Output of a DFT surrogate for known or invented materials (not simulated directly):

crystal & functional & remark & result \\
\hline
orthorhombic MgB4 (101) covered by bct In (001) & ML-r²SCAN+rVV10 with HSE06 band edges & this method failed a lab check & electron barrier 0.83 eV \\
amorphous As43In21Zr19Zn17 oxide & ML-r²SCAN with HSE06's shift & a learned potential made the glass; this method failed a lab check & predicted Tauc gap 4.02 eV \\
ScCo2 contact on 4H-SiC (0001) & ML-r²SCAN with HSE06 band edges & this method failed a lab check & electron barrier 1.35 eV \\
V (110) on a HfSiO4 (101) (zircon structure) substrate & ML-r²SCAN+rVV10 with HSE06 band edges & - & electron barrier 2.61 eV \\